Estimates for ideal, clean interfaces

When the C2/m Pt3Si(10-1)/Fm-3m HoS(100) interface is calculated with ML-r2SCAN+rVV10, the ideal work of separation is 2.25 J m-2. We ran ML-r2SCAN+rVV10 on the Pnma ZrGe(001)/P42/nmc HfO2(100) interface (remark: this method failed a lab check: work of separation) and found that its ideal work of separation is 1.56 J m-2. We ran ML-r2SCAN+rVV10 on the Cmme Pb2OClF(111)/Pm-3m SrTiO3(100) interface and found that its ideal work of separation is 1.15 J m-2. When the I4/mmm Y2BiO2(103)/Pnma NiGe(101) interface is calculated with ML-r2SCAN+rVV10, the ideal work of separation is 1.51 J m-2. We ran ML-r2SCAN+rVV10 on Pm-3m LuMg(100) on Pm-3m SmRh(110) and found that its ideal work of separation is 2.68 J m-2. We ran ML-r2SCAN+rVV10 on F-43m BN(110) on I4/mmm SnF4(001) and found that its ideal work of separation is 0.22 J m-2. We ran ML-r2SCAN+rVV10 on P-6m2 WC(10-10) on P42/mnm ZnSb2O6(100) (remark: this method failed a lab check: work of separation) and found that its ideal work of separation is 1.83 J m-2. When the Pnma SrY2O4(001)/I-42d CuBS2(101) interface is calculated with ML-r2SCAN+rVV10, the ideal work of separation is 0.96 J m-2. We ran ML-r2SCAN+rVV10 on the P63/mmc Mo2GaC(0001)/P63/mmc Hf(10-10) interface and found that its ideal work of separation is 4.91 J m-2. We ran ML-r2SCAN+rVV10 on the Fm-3m LiF(100)/R-3m KDyS2(10-14) interface and found that its ideal work of separation is 0.48 J m-2. We ran ML-r2SCAN+rVV10 on the Cmcm TlI(111)/I-42d CuInSe2(110) interface and found that its ideal work of separation is 0.34 J m-2. We ran ML-r2SCAN+rVV10 on the P63/mmc Co(10-10)/P63/mmc Hf2S(10-10) interface and found that its ideal work of separation is 3.64 J m-2. We ran ML-r2SCAN+rVV10 on a Be(0001)/rock salt-type NaCl(110) stack (remark: this method failed a lab check: a work of adhesion's change between two substrates) and found that its ideal work of separation is 0.41 J m-2. When Ni(001) on Na2O(110) (antifluorite structure) is calculated with ML-r2SCAN+rVV10 (remark: this method failed a lab check: a work of adhesion's change between two substrates), the ideal work of separation is 1.41 J m-2. When a La(001)/monoclinic tungsten trioxide-type WO3(010) stack is calculated with ML-r2SCAN+rVV10 (remark: this method failed a lab check: a work of adhesion's change between two substrates), the ideal work of separation is 3.28 J m-2. We ran ML-r2SCAN+rVV10 on an Al3Sc(111)/MnP-type NiSi(210) stack (remark: this method has passed no lab check, and failed one on pairs that react) and found that its ideal work of separation is 2.65 J m-2. When the I4/mmm TaNi2(112)/P42/mnm MgF2(110) interface is calculated with ML-r2SCAN+rVV10 (remark: this method failed a lab check: work of separation), the ideal work of separation is 0.87 J m-2. When Fd-3m YRh2(111) on P6/mmm ZrB2(10-11) is calculated with ML-r2SCAN+rVV10, the ideal work of separation is 3.57 J m-2. We ran ML-r2SCAN+rVV10 on the R-3m BaSiF6(10-10)/P4/mmm K2PtCl4(001) interface and found that its ideal work of separation is 0.46 J m-2. We ran ML-r2SCAN+rVV10 on the P4/mmm MnGa(001)/P4/mmm Ba2Nb5O9(001) interface and found that its ideal work of separation is 1.8 J m-2. We ran ML-r2SCAN+rVV10 on the P63/mmc Zn(0001)/Immm Ti3B4(001) interface and found that its ideal work of separation is 2.88 J m-2. When the P63mc ZnO(10-10)/Pnma GdScO3(110) interface is calculated with ML-r2SCAN+rVV10, the ideal work of separation is 1.51 J m-2. We ran ML-r2SCAN+rVV10 on I-42d CuGaSe2(110) on Amm2 BaTiO3(010) and found that its ideal work of separation is 1.06 J m-2. We ran ML-r2SCAN+rVV10 on an Al(111)/HfO2(100) (polar orthorhombic hafnia type) stack (remark: this method failed a lab check: a work of adhesion's change between two substrates) and found that its ideal work of separation is 1.16 J m-2.